In place of calculations or measurements, all entries below give a machine-learned model's estimate of what the named method would yield. Some random noise has been added.

Modelling a substitutional Zr impurity at the Ge site paired with a substitutional Cd impurity at the Si site in zincblende Si₀.₅Ge₀.₅ (F4̄3m, ordered alloy) with surrogate HSE06, one finds that the pairing energy for neutral pair from neutral constituents (positive = bound) is about 0.76 eV.
The surrogate HSE06 result for the E<sub>b</sub> (positive = bound) for neutral defects of a complex of silicon replacing oxygen and interstitial gold in θ-aluminum oxide (C2/m) is about 0.3 eV.
Surrogate r2SCAN segregation energy (dopant energy at the best interface site minus that inside the semiconductor) for the Sc interstitial at the Si$_{0.2}$Ti$_{0.8}$O$_{2}$/SiGe (001) interface (remark: an idealized interface; a learned potential made the glass): -4.72 eV.
As for a vacancy–Pt defect pair (v_La–Pt_i) in A-lanthanum(III) oxide, the Eb for neutral pair from neutral constituents (positive if bound) with surrogate HSE06 comes out at about 6.1 eV.
When the fluorine-indium pair (F_O–In_Sc) in cubic Sc2O3 (Ia-3, No. 206) is treated with surrogate HSE06, the pair binding energy for neutral defects (positive means attraction) is 0.8 eV.
Within surrogate r2SCAN, the segregation energy (negative when the best interface site is more stable than a site inside the semiconductor) for interstitial W at the interface of germanium (111) with an overlayer of thallium (remark: an idealized interface) comes to -2.02 eV.
Property: attachment energy (one extra neutral interstitial joining a neutral cluster, positive if bound); system: the complex formed when Ta at an interstitial site joins a vacant site bordered by three Mg in substitutional positions in diamond cubic Si (Fd-3m); surrogate HSE06 value: 2.2 eV.
If you need the binding energy (positive if they attract) (between neutral defects) for an Al-for-Cu substitution complexed with a Bi-for-O substitution in cuprite (Cu2O), surrogate HSE06 gives about 0.87 eV.
The entry for the cadmium (0001)-on-rhodium silicide (001) interface carrying S at an areal density of 11.9 nm^-2 (remark: this method has passed no lab check, and failed one on pairs that react) records the surrogate r²SCAN+rVV10 separation energy per unit area (after relaxation, impurity kept on the side that minimizes the energy) as about 0.7 J/m2.
Within surrogate HSE06, the association energy (positive means attraction) for neutral pair from neutral constituents for a H dopant on an O site next to a Nb dopant on an Al site in θ-Al2O3 (C2/m, monoclinic) comes to 2.1 eV.
If you need the dopant segregation energy for Al$_{2}$Hf$_{2}$O$_{7}$ on silicon (001) with Zn on a host lattice site at the interface (remark: an idealized interface; a learned potential made the glass), surrogate r2SCAN gives -0.17 eV.
According to surrogate r2SCAN, the best-site segregation energy for an interstitial Mn atom sitting between the LaGa$_{2}$ (relaxed from COD 8101139) film and the silicon (001) surface (remark: an idealized interface) equals about -1.8 eV.
